Machine-learning estimates, not calculations

4H-SiC [P63mc], Cd on C's site next to P on C's site
functional: ML-estimated HSE06
remark: shallow levels aren't counted
ε(+2/+1) referenced to the valence band edge: 0.41 eV

polar orthorhombic HfO2, P_O substitutional defect with one N atom in place of a host O atom as its nearest neighbour
functional: ML-predicted HSE06
remark: shallow levels aren't counted
+6/+4 charge-state transition energy above the VBM: 1.65 eV

wurtzite GaN, I on N's site next to Ti on Ga's site
functional: ML-HSE06
remark: shallow levels aren't counted
+2/0 charge-state transition energy above the VBM: 2.87 eV

wurtzite AlN [P63mc], Zn on the Al sublattice and Mn at a site normally held by Al on neighbouring sites
functional: ML-estimated HSE06
remark: shallow levels aren't counted
-1/-2 thermodynamic level (from VBM): 3.01 eV

theta-Al2O3, Re_Al-Y_Al pair
functional: ML-estimated HSE06
remark: shallow levels aren't counted
E(+1/0) − E_VBM: 3.96 eV

HfZrO4 [Pc], Ca on Zr's site next to P on Hf's site, an ordered alloy
functional: ML-HSE06
remark: shallow levels aren't counted
+1/-1 level, VBM-referenced: 1.21 eV

hafnon, HfSiO4, Cu occupying one Si site and the Si-on-Hf substitution on neighbouring sites
functional: ML-estimated HSE06
remark: shallow levels aren't counted
thermodynamic charge transition level (+2/+1) from the valence band: 0.22 eV